Wherever a method is named below, the value is a machine-learned estimate of what it would give, not a calculation or measurement. Some random noise has been added.

Next is diamond cubic silicon (Fd-3m) containing Pt at an interstitial site attached to a vacancy decorated with four As on adjacent substitutional sites, where ML-estimated HSE06 puts the capture energy (drop in energy on adding one neutral interstitial to the neutral cluster) at 2.4 eV.
In ML-estimated HSE06, the binding energy for neutral defects (> 0 is attractive) associated with a Co–vacancy defect pair (Co(i)–V(Sc)) in cubic Sc2O3 (No. 206) is about 9.00 eV.
For a layer of Re(0001) on a substrate of MgO(110) (rock salt type) with C at 1/4 monolayer coverage sandwiched between them (remark: this method failed a lab check: a work of adhesion's change between two substrates), the work of separation (relaxed, with the impurity staying on whichever surface gives the lower energy) expected from ML-estimated r2SCAN+rVV10 is 1.7 J/m2.
The E_b for neutral pair from neutral constituents (> 0 is attractive) obtained with ML-estimated HSE06 for a lithium interstitial complexed with a vanadium interstitial in tetragonal GeO2 is 0.7 eV.
The ML-estimated HSE06 result for the sequential binding energy (energy with which the preformed neutral cluster holds one further neutral interstitial) of the complex formed when the Au_i defect joins a dopant-vacancy complex of composition In2V in diamond-cubic germanium (#227) is 3.9 eV.
Property: interfacial dopant segregation energy; system: an interstitial S atom at the interface of Si(111) with an overlayer of V3Ge (remark: an idealized interface); ML-estimated r2SCAN value: -1.3 eV.
Turning to a complex of a vanadium substitutional on Hf and interstitial Co in ferroelectric orthorhombic hafnia, the ML-estimated HSE06 association energy (neutral defects, positive means attraction) amounts to about 2.6 eV.
